PtZn [P3̄m1, no. 164], Zn_Pt + Pt_Zn antisite pair, charge: 0 / ML-r2SCAN meta-GGA / energy required to interchange two atoms on nearby lattice sites: 1.48 eV